formula & method & remark & static dielectric constant \\
\hline
amorphous Si–Hf–Zr–O–N (13.9 at.% Si, 12.1 at.% Hf, 8.7 at.% Zr, 57.5 at.% O and 7.8 at.% N) & ML-r2SCAN & a learned potential made the glass & 13.2 \\
amorphous La–Nb–O (31.6 at.% La, 6 at.% Nb and 62.4 at.% O) & ML-r2SCAN & a learned potential made the glass & 26.1 \\
amorphous Si–Mg–Ti–B–O (15.9 at.% Si, 14.7 at.% Mg, 5.4 at.% Ti, 2.7 at.% B and 61.3 at.% O) & ML-r2SCAN & a learned potential made the glass & 8.0 \\
amorphous Zn–Si–O (27.7 at.% Zn, 14.9 at.% Si and 57.4 at.% O) & ML-r2SCAN & a learned potential made the glass & 9.0 \\
amorphous GeSiAsTe (atomic ratio Ge:Si:As:Te = 18:11:11:60) & ML-r2SCAN & a learned potential made the glass & 18.6 \\
amorphous In–Zn–Hf–Sn–O (23.67 at.% In, 10.61 at.% Zn, 5.71 at.% Hf, 0.82 at.% Sn and 59.18 at.% O) & ML-r2SCAN & a learned potential made the glass & 16.4 \\
amorphous GaGeAsTe (atomic ratio Ga:Ge:As:Te = 13:38:21:28) & ML-r2SCAN & a learned potential made the glass & 22.4 \\
amorphous Sc83Lu8Hf7La2 oxide & ML-r2SCAN & a learned potential made the glass & 20.1 \\